Approximate values from a learned model for real and hypothetical materials:

With ML-DFT (r2SCAN), we obtain for Mg2In17 (Pmm2) (remark: without LO-TO splitting) a top zone-centre optical mode of 191 cm-1.
Calculations on MoSe₂(0001) with a LaRh₂(111) overlayer with ML-r2SCAN+rVV10 with HSE06 band edges (remark: this method failed a lab check) yield a ΦBn of 0.4 eV.
With ML-DFT (r2SCAN), we obtain for P and Ag on each other's sites in InAgAsPO₇ (R3̄c, No. 167) (charge: 0) an energy cost of swapping two nearby atoms of 6.5 eV.
Calculations on the ScPSe₄ homobilayer with ML-r2SCAN+rVV10 (remark: this method failed a lab check) yield an ideal work of separation of 0.25 J/m².
With ML-DFT (r2SCAN), we obtain for Li₄SnP₁₀ (R3m, No. 160) (remark: without LO-TO splitting) a top zone-centre optical mode of 491 cm-1.
Calculations on ErAs(100) on a NaBr(100) substrate with ML-r2SCAN+rVV10 (remark: this method failed a lab check) yield a work of separation W_sep of 0.5 J/m².
With ML-hybrid DFT (HSE06), we obtain for amorphous Sn22Si22Se56 (remark: a learned potential made the glass) an estimated band gap Eg excluding band-tail states of 2.3 eV.
Calculations on the Cd impurity in Al at T = 700 K with ML-DFT (r2SCAN) yield a grain boundary segregation free energy of -0.4 eV.